Neural-network predictions

With ML-r²SCAN+rVV10, we obtain for MgAl6Te10 (C2) an electron effective mass m* of 0.5 m_e.
Calculations on monoclinic Ba1 Ga2 Ge2 O8 (P21/c) with ML-r2SCAN yield a κ_L (avg., isotopically pure, 300 K, r2SCAN-BTE) of 2.5 W/m·K.
With ML-r²SCAN and HSE06, we obtain for trigonal Al3 Li4 Nb1 O8 (P3m1) a static relative permittivity of 12.
Calculations on CsInW2O8 (P-3m1) with ML-r2SCAN yield a bulk elastic modulus of 31 GPa.